| Compound | Functional | Remark | Work of separation W_sep [J/m²] |
|---|---|---|---|
| TeO2 homobilayer | ML-r2SCAN+rVV10 | this method failed a lab check | 0.45 |